triclinic C18H12O14Y2 (P-1) by ML-r2SCAN+rVV10 -> predicted band-gap energy 3.47 eV
orthorhombic RbCsZnPb (Amm2) by ML-r²SCAN -> formation energy from the elements -0.19 eV atom⁻¹
rhombohedral MnTiO3(0001) slab (R-3) by ML-r2SCAN+rVV10 -> specific surface energy 1.07 J/m²
monoclinic Rb3K2AtO6(11-2) slab (C2/m), from the bulk band edges by ML-HSE -> ionisation energy 4.82 eV
WO3(−101)/Zr(0001) interface by ML-r2SCAN+rVV10 with HSE06 band edges -> Schottky barrier height for electrons -0.01 eV
monoclinic Pt2Au7 (Cc) by ML-r²SCAN -> bulk modulus B 174 GPa
GeNb3S6 (P63/mcm), (0001) surface by ML-r²SCAN -> work function 4.87 eV
a-LuScO3/ML MoTe2 insulator-semiconductor interface by ML-r2SCAN with hybrid band edges (remark: a learned potential made the glass; this method failed a lab check) -> ΔEc (LuScO3 relative to MoTe2) 2.62 eV
LaAlO3/YScO3 heterojunction, (001) orientation, at the in-plane lattice constant of SrTiO3 by an ML model of a dielectric-dependent hybrid + SOC (remark: this method failed a lab check) -> ΔEc (YScO3 relative to LaAlO3) 1.33 eV
Fr3PuFe2Cl12 (P-1) by ML-HSE -> ion-clamped dielectric constant 3.02
GaAsP (P content 62.5%)/GaAs heterojunction, (001) orientation, at the in-plane lattice constant of InP by ML-HSE06 + SOC (remark: this method failed a lab check) -> ΔEc (GaAs relative to GaAs0.375P0.625) -0.22 eV
monolayer Sb2Te3 on CuZn(110) by ML-r2SCAN+rVV10 with HSE06 band edges (remark: this method failed a lab check) -> Schottky barrier height for electrons -0.29 eV
glassy W0.47Ta0.06B0.47 by ML-r²SCAN (remark: a learned potential made the glass) -> mass density (ρ) 14.80 g/cm^3
β-Al0.25In0.5Ga1.25O3/β-Al1.5In0.25Ga0.25O3 heterojunction, (001) orientation, at the in-plane lattice constant of β-Al0.5Ga1.5O3 by an ML model of a dielectric-dependent hybrid + SOC (remark: this method failed a lab check) -> ΔEv (β-Al0.25In0.5Ga1.25O3 relative to β-Al1.5In0.25Ga0.25O3) 0.53 eV
LuAc2AlO6 (R-3), (01-12) surface, from the bulk band edges by ML-r²SCAN -> ionisation energy 4.53 eV
monoclinic NaGeW2Cl5O5F2 (C2) by ML-r2SCAN+rVV10 -> G-modulus 13.0 GPa